Learned estimates of DFT results (not first-principles results)

We ran ML-r²SCAN on yttrium in molybdenum at 400 K and found that its ΔG_seg (bulk → GB) is -1.46 eV.
When amorphous Mg65Al32Ti3 oxide is calculated with an ML model of a learned potential, the density is 2.95 g cm⁻³.
When Sn₃In₁₄Mg₃Lu₄N₂₄ [Cm, No. 8] is calculated with ML-r²SCAN, the isotope-pure κ_ph at room temperature, averaged over directions (BTE, r2SCAN) is 24.6 W/m-K.
We ran ML-r2SCAN+rVV10 on a ZnGa₂O₄(111)/CrN(100) junction (remark: this method failed a lab check) and found that its work of interfacial separation is 1.96 J/m².